Task: estimate the ML-r²SCAN with HSE06 band edges result for O_Sb in TmPtSb (F-43m, No. 216) (remark: further charges may be stable; 4f levels left out).
Answer: E(0/-) - E_VBM 0.17 eV